Estimated by a model fitted to DFT

estimated HSE06 predicts that a silver atom occupying an aluminum site next to a Sn_Al substitution in wurtzite AlN (remark: shallow levels aren't counted) has a ε(-1/-3) above the valence band maximum of 5.31 eV.
estimated HSE06 gives Mo migration by the interstitial mechanism in ZrO2 [P21/c] (monoclinic, charge +4) a migration energy of 2.21 eV.
ML-estimated HSE06 gives interstitial Be next to interstitial Fe in SiGe, ordered as zinc blende (the real alloy is random) a pair binding energy for a Fermi level at the valence band's top of -0.2 eV.
surrogate DFT-HSE06 predicts that a complex of Mg on the Ga site and vanadium at an interstitial site in GaSb-I has an E_bind (Mg_Ga (q = -1) + vanadium_i (q = +1) ⇌ (Mg_Ga–vanadium_i) (q = 0), positive means attraction) of 0.45 eV.